formula & space group & system & theory & remark & result \\
\hline
Dy2MgTiO6 & P-1, no. 2 & - & ML-DFT-HSE06 & without LO-TO splitting & highest zone-center phonon 735 cm⁻¹ \\
amorphous silicon calcium oxynitride (Ca/(Si+Ca) = 0.44, N/(N+O) = 0.46) & - & - & ML-r2SCAN with HSE06's shift & a learned potential made the glass; this method failed a lab check & estimated Tauc gap 4.8 eV \\
RbAlH4 & Pnma, no. 62 & - & ML-DFT-r2SCAN & - & static dielectric constant 6.3 \\
Mn2ZnGa2CuSe8 & P4mm, no. 99 & - & ML-DFT-HSE06 & - & estimated band gap 0.0 eV \\
Zr3AuC2 & P-3m1, no. 164 & - & ML-DFT-r2SCAN & - & formation energy -0.8 eV per atom \\
BaSbSe2F & P-1, no. 2 & at 300 kelvin & ML-r2SCAN+rVV10 & - & isotopically pure lattice thermal conductivity 1.1 W/(m K) \\
LaMg3As3 & R-3, no. 148 & As-site vacancy (V_As) & ML-DFT-HSE06 & further charges may be stable & transition level above valence band (+1/0) 1.6 eV \\
Sr2BeHfS5 & Cmc2_1, no. 36 & - & ML-r2SCAN and r2SCAN+rVV10 & - & static dielectric constant 19 \\